Mg3Pd2IrHf3 (P-62m) / ML-DFT (r2SCAN) / predicted bandgap: 0.0 eV
C2H12B2N2 (P21/c), (100) surface / ML-DFT (r2SCAN) / ionization potential (IP): 6.8 eV
Rb2Se3(110) [Cmc21]/SrZnF4(001) [I41/a] interface / ML-r²SCAN+rVV10 (remark: this method failed a lab check) / work of separation W_sep: 0.4 J m-2
TlKO2(10-14) slab (R-3m) / ML-r²SCAN+rVV10 / ionization potential (IP): 4.6 eV
Al2AsP (P-4m2), O substitutional on P (O_P) / ML-DD-RSH-CAM (remark: further charges may be stable) / (0/-1) acceptor level above the valence band: 1.6 eV
a-Sn14Sb22Te45S19 (at.%) / ML-r²SCAN+D3 (remark: a learned potential made the glass) / formation energy per atom: -0.1 eV atom⁻¹
Hf4LuP5 (R-3m) / ML-DFT (r2SCAN) / predicted bandgap: 0.0 eV
KZnF3(100) [Pm-3m]/LaAlO3(110) [Pm-3m] heterojunction / ML-r²SCAN+rVV10 with HSE06 band edges / valence band offset Ev(film) − Ev(substrate): -2.0 eV
NbK3O4(010) slab (C2/m) / ML-r²SCAN+rVV10 / surface energy γ: 0.5 J m-2
TmIn4SbTe4 (C2/m) / ML-hybrid DFT (HSE06) (remark: 4f levels left out) / predicted bandgap: 0.0 eV
LaZn(110) [Pm-3m]/Dy2O2Te(102) [I4/mmm] interface / ML-r²SCAN+rVV10 (remark: this method failed a lab check) / work of separation W_sep: 1.2 J m-2
C15H21Br3 (R3) / ML-hybrid DFT (HSE06) / predicted bandgap: 5.2 eV
PdV gate electrode on a-HfO2 / ML-DFT (r2SCAN) (remark: a learned potential made the glass) / unrelaxed interfacial separation energy per unit area: 2.2 J m-2
Bi2Te3 monolayer in contact with Pt3Sn(111) / ML-r²SCAN+rVV10 with HSE06 band edges (remark: this method failed a lab check) / n-type Schottky barrier: -0.5 eV
Co67Ta9Si10P14 amorphous alloy (at.%) / ML-DFT (r2SCAN) (remark: a learned potential made the glass) / material density: 9.1 g/cm3
In4Tl3CsSe8 (I4/mcm) / ML-HSE06+D3 / ΔHf: -0.7 eV atom⁻¹
CdZn5Ba2Sb2Te12 (P-1) / ML-DFT (r2SCAN) / r2SCAN high-frequency relative permittivity: 10
I4/mmm TiAl3(112) on Fm-3m GeTe(100) / ML-r²SCAN+rVV10 with HSE06 band edges (remark: this method failed a lab check) / n-type Schottky barrier: 0.3 eV
Pt3Ni gate electrode on a-SiO2 / ML-DFT (r2SCAN) (remark: a learned potential made the glass) / unrelaxed interfacial separation energy per unit area: 0.5 J m-2
In0.125Al0.8125Ga0.0625Sb/Al0.625Ga0.375Sb on Al0.5Ga0.5As0.25Sb0.75(001) / ML-HSE06 + SOC (remark: this method failed a lab check) / conduction band offset Ec(second layer) − Ec(first layer): 0.1 eV
MnCaAs2Br2O4 (Pm) / ML-DFT (r2SCAN) / r2SCAN high-frequency relative permittivity: 3.6
IrO2(101) [P42/mnm]/Si(100) [Fd-3m] interface / ML-r²SCAN+rVV10 (remark: this method failed a lab check) / work of separation W_sep: 3.4 J m-2
Ga15FeSi16O48 (P31m) / ML-DFT (r2SCAN) / ΔHf: -2.4 eV atom⁻¹
Zn2SiO5(010) slab (Imm2), from the bulk band edges / ML-hybrid DFT (HSE06) / ionization potential (IP): 8.2 eV